These calculated values have been blurred a little, so none is exact.

In this work, the segregation energy at the deepest site for B solute in Ta at 550 K at the approximate r2SCAN meta-GGA level is -3.0 eV.
Going by approximate HSE06 + spin-orbit coupling, the hole barrier from the first layer into the second for an InxAl1−xP (x = 0.8125)/GaAs heterostructure (substrate: GaAs(001)) should be about -0.51 eV.
What does approximate HSE06 + spin-orbit coupling give for the electron barrier from the first layer into the second of In0.0625Ga0.9375As/Al0.625Ga0.375As on GaAs(001)? 0.19 eV.
In the case of a HgxMg1−xS (x = 0.3125)/Ge heterostructure (substrate: GaAs(110)), the hole barrier from the first layer into the second from approximate HSE06 + spin-orbit coupling is -2.13 eV.
With the approximate r²SCAN+rVV10 with HSE06 band edges functional, the hole barrier from the lower sheet into the upper for a vertical SnO/HfSeS heterostructure of monolayers (remark: this method failed a lab check: barrier for holes) works out to 0.3 eV.
For reference, the approximate HSE06 hybrid DFT migration barrier (along [0 0 1]) for Pd migration by the interstitial mechanism in ZrSiO4 (I41/amd, zircon-type, charge 0) is 0.05 eV.
The approximate HSE06 hybrid DFT number for the binding energy (positive if they attract) (Fermi level at the valence band's top) of Be on In's site next to Be on In's site in zinc-blende InP (F-43m) (remark: the host may rearrange around Be_In–Be_In(0)) is 0.4 eV.
Within approximate r2SCAN meta-GGA, the energy relative to the main interface site (in place of Ge, in the interior of Si0.75Ge0.25) for Se in place of Ge or Si at the interface of Si on Si0.75Ge0.25(001) (1.66×10¹⁴ per cm²) (remark: the alloy is an ordered stand-in) comes to about -0.02 eV.
Using approximate r²SCAN+rVV10 with HSE06 band edges, we find that the valence offset (film less substrate) for monoclinic Sb2AsS2 (20-1)/cubic InP (100) is about 0.2 eV.
The hole barrier from the first layer into the second that approximate dielectric-dependent hybrid + spin-orbit coupling assigns to an AgNbO3/KNbO3 heterostructure (substrate: SrTiO3(001)) is 0.94 eV.
Property: solute-vacancy binding energy (positive if they attract); system: diffusion of rhodium-site silicon via rhodium vacancies in rhodium (Rh); approximate r2SCAN meta-GGA value: 0.1 eV.
The approximate r2SCAN meta-GGA prediction for the migration barrier (along [0 1 0]) of migration of the silver interstitial in orthorhombic yttrium fluoride (singly positive) is about 0.55 eV.
For Tl in place of Ge or Si at the interface of Si0.5Ge0.5 on Si(111) (1.95×10¹⁴ per cm²) (remark: the alloy is an ordered stand-in), approximate HSE06 hybrid DFT gives the segregation energy (from the interior of Si) as -0.24 eV.
For the segregation energy from the bulk for As for Si in plane 5 (site 1, with 4 Si as neighbours) at a contact of amorphous Ti0.50Si0.50 on Si, sample 3, the approximate r²SCAN (VASP, relaxed) value is about -0.11 eV.
Modelling interstitial Cu at the Al0.5Ga0.5As/GaAs(001) interface (0.78×10¹⁴ per cm²) with approximate r2SCAN meta-GGA, one finds that the segregation energy (from the interior of GaAs) is -0.2 eV.
In approximate HSE06 + spin-orbit coupling, the hole barrier from the first layer into the second associated with an AlAs1−xSbx (x = 0.3125)/GaAs1−xSbx (x = 0.6875) heterostructure (substrate: AlAs0.6875Sb0.3125(001)) is -0.97 eV.
In the approximate HSE06 + spin-orbit coupling description of In0.5Al0.3125Ga0.1875As/In0.75Al0.25P on InP(001), the electron barrier from the first layer into the second is about 0.4 eV.
The short answer is that the approximate r2SCAN meta-GGA segregation energy (from the interior of GaAs) for interstitial F at the In0.5Ga0.5P/GaAs(001) interface (1.56×10¹⁴ per cm²) is -0.3 eV.
